Compound; Symmetry; Case; Method; Result
MgPSeS2; C2/m; (011) surface, from the bulk band edges; ML-HSE06; ionization energy 6.63 eV
Sr₂Pd₃Cd; P3̄, #147; (101̄0) surface plane; ML-r2SCAN; work function 2.64 eV
Hf₃Si₂/4H-SiC (0001) stack; -; -; ML-r2SCAN; interface energy 1.83 J/m²
Mg₂Ga₂O₅; C2, #5; (001) surface plane, from the bulk band edges; ML-r2SCAN; ionization energy 7.10 eV